Surrogate-model predictions

Calculations on the Mo_Hf–Sn_Hf complex in orthorhombic HfO2 in #29 with ML-estimated HSE06 yield a binding energy for Mo_Hf^2+ + Sn_Hf^0 -> (Mo_Hf–Sn_Hf)^2+ (> 0 is attractive) of 0.2 eV.